Surrogate-model predictions

surrogate r2SCAN gives the sulfur–vacancy pair moving on the selenium sublattice in zinc blende SeZn (neutral charge state) a migration barrier of 2.23 eV.
ML-r2SCAN predicts that the magnesium–vacancy pair moving on the nitrogen sublattice in rock salt NZr has a migration barrier of 3.73 eV.
ML-estimated r2SCAN predicts that the nickel–vacancy pair moving on the carbon sublattice in diamond-cubic C (2+ charge state) has a migration barrier of 7.87 eV.
ML-HSE06 predicts that migration of the iron interstitial in rock salt MgO (1+ charge state) has a migration barrier of 0.28 eV.